Within ML-r²SCAN+rVV10, Zr3Ti3NbInO16 (C2/m) is found to have a predicted band gap of 2.89 eV.
Within ML-DFT-HSE06, Zr_Ba in orthorhombic Ba3ZrF10 (Cmcm) (remark: further charges may be stable) is found to have an acceptor ionization energy (-1/0) of 7.93 eV.